Rough figures, taken from calculations and perturbed at random

Calculations on a single Al atom replacing Zr paired with the C-on-O substitution at nearest-neighbour distance in monoclinic ZrO2 with approximate HSE06 yield a (+1/-3) level measured from the valence band maximum of 3.63 eV.
With approximate HSE06, we obtain for the F_O substitutional defect in the first coordination shell of one H atom in an interstitial position in polar orthorhombic HfO2 a transition level above valence band (0/-2) of 5.77 eV.